(01-12)-oriented LaAl$_{10}$Au surface in R-3m; ML-DFT (PBEsol); work function: 3.96 eV
(105)-oriented Co$_5$Rh$_6$Si surface in P4/mmm; ML-r2SCAN meta-GGA; work function: 4.91 eV